Machine-learning estimates for known or invented materials (not first-principles results):

Crystal & Symmetry & Functional & Formation enthalpy [eV/atom] \\
\hline
orthorhombic TiTaO4 & #65 & ML-r2SCAN+rVV10 & -3.21 \\
NiAuTe6 & C2/m & ML-r2SCAN+rVV10 & -0.04 \\